Machine-learning estimates, not calculations

crystal & theory & remark & ideal work of separation [J/m²] \\
\hline
Fm-3m Rh2P(100) on Pm-3m BaMoO3(100) & ML-r2SCAN+rVV10 & - & 3.7 \\
Cu$_3$Au (111)–rock salt-structured ZrC (001) interface & ML-r2SCAN+rVV10 & this method has passed no lab check, and failed one on pairs that react & 2.18 \\
monoclinic NbAs$_2$ (10$\bar{1}$) on top of TaN (10$\bar{1}$0) [P$\bar{6}$2m] & ML-r2SCAN+rVV10 & - & 2.32 \\
I41/amd ScVO4(101) on Cmcm La3TaO7(001) & ML-r2SCAN+rVV10 & - & 1.71 \\
L12-ordered CuAu$_3$ (100) on top of rhombohedral MoB$_2$ (10$\bar{1}$4) & ML-r2SCAN+rVV10 & - & 2.95 \\
Fm-3m SrS(100) on Fm-3m Cs2GeF6(110) & ML-r2SCAN+rVV10 & - & 0.37 \\
P6/mmm NdGa2(0001) on R-3 BaSnF6(10-10) & ML-r2SCAN+rVV10 & this method failed a lab check: work of separation & 2.1 \\
Fm-3m PbS(100) on Fm-3m SrCl2(110) & ML-r2SCAN+rVV10 & - & 0.37 \\